Approximate values: calculated results with some random noise added.

For interstitial Ge (Ge$_{\mathrm{i}}$) diffusion in bulk 2H-WSe$_{2}$ (charge state +2) (remark: r2SCAN's barrier changed by -0.14 eV from the smaller supercell to the larger, so it may not be converged in the cell's size), we find the approximate r²SCAN migration barrier (within the (0 0 1) plane) to be about 1.71 eV.
Approximate HSE06 predicts the metastable transition level below conduction band (0/-1) for the Na-Mg pair (Na$_{\mathrm{Cu}}$–Mg$_{\mathrm{Cu}}$) in Cu$_{2}$O (Pn-3m) (remark: the host may rearrange around Mg_Cu–Na_Cu(0); the host may rearrange around Mg_Cu–Na_Cu(-1)) to be about 0.7 eV.
Going by approximate r²SCAN, the segregation energy (from the interior of In0.25Ga0.75As) for Sn substituting for Ga or In at the In$_{0.25}$Ga$_{0.75}$As/GaAs(001) interface (0.78×10¹⁴ atoms/cm²) should be about 0.0 eV.
The segregation energy from the bulk that approximate r2SCAN (VASP, relaxed, k points: 4) assigns to S for Si in plane 3 (site 2, with 4 Si as neighbours) at a contact of amorphous Ti0.50Si0.50 on Si, sample 21 is about -1.44 eV.
For MoTeSe on GaS, we find the approximate r2SCAN+rVV10 with HSE06 band edges electron barrier from the lower sheet into the upper to be -1.05 eV.
We report the approximate HSE06 binding energy (positive if they attract) (between neutral defects) for the vacancy-Al pair (V$_{\mathrm{Zn}}$–Al$_{\mathrm{Zn}}$) in ZnTe as 2.6 eV.
Property: hole barrier from the first layer into the second; system: the Zn$_{0.3125}$Mg$_{0.6875}$Te/Hg$_{0.6875}$Zn$_{0.3125}$Se$_{0.0625}$Te$_{0.9375}$ heterojunction on MgTe(001); approximate HSE06 + SOC value: about -0.7 eV.
The approximate HSE06 value of the binding energy (positive if they attract) (between neutral defects) for the H-F pair (H$_{\mathrm{i}}$–F$_{\mathrm{i}}$) in baddeleyite-type HfO$_{2}$ (remark: F_i–H_i can rearrange into a lower defect; the host may rearrange around F_i(0); F_i can rearrange into a lower defect) is 4.63 eV.
With the approximate r2SCAN with HSE06 band edges functional, the electron barrier for a Sc$_{5}$Sn$_{3}$/cadmium sulfide (000-1) Schottky contact (remark: this method failed its lab check) works out to 0.31 eV.
The approximate r²SCAN number for the lowest energy found relative to the nearest pair (charge +3, 4.4 Å apart) of a vanadium-on-Si substitution neighboring a S-on-C substitution in 4H-SiC is 0.5 eV.
The valence offset (film less substrate) obtained with approximate r2SCAN+rVV10 with HSE06 band edges for germanium dioxide (10-10) (P3$_{1}$21) grown on silver cobalt oxide (0001) (P6$_{3}$/mmc) is -2.02 eV.
For the binding energy (positive if they attract) (between neutral defects) of the Y-Mg pair (Y$_{\mathrm{Al}}$–Mg$_{\mathrm{Al}}$) in corundum (Al$_{2}$O$_{3}$), approximate HSE06 yields 0.3 eV.
If you need the shift of the electron barrier for the Ga impurity occupying Si site 5 in the amorphous Ti$_{0.50}$Si$_{0.50}$ contact film on Si (sample 2, neighbouring atoms: 6 Ti and 3 Si), approximate r2SCAN (VASP, unrelaxed, k points: 2) gives 0.0 eV.
Checked the approximate HSE06 migration barrier (along [0 0 1]) for Fe migration by the interstitial mechanism in SnO2 (P42/mnm, rutile, charge +2, unpaired electrons: 4) (remark: In r2SCAN, at the highest saddle, a mostly filled level lies 0.29 eV above the host's conduction edge, so with that method's gap the defect may not hold this charge there) and got 0.70 eV.
We consider the Zn-Ti pair (Zn$_{\mathrm{In}}$–Ti$_{\mathrm{In}}$) in c-In$_{2}$O$_{3}$, for which the approximate PBE0 transition level above valence band (+1/0) is 0.83 eV.
The hole barrier from the first layer into the second obtained with approximate HSE06 + SOC for the Hg$_{0.5}$Cd$_{0.5}$Se$_{0.6875}$Te$_{0.3125}$/In$_{0.875}$Ga$_{0.125}$As heterojunction on InAs$_{0.9375}$Sb$_{0.0625}$(110) is about -0.1 eV.
Approximate r2SCAN+rVV10 with HSE06 band edges hole barrier from the lower sheet into the upper for hafnium diselenide/platinum disulfide bilayer (remark: this method failed a lab check: barrier for holes): about -1.3 eV.
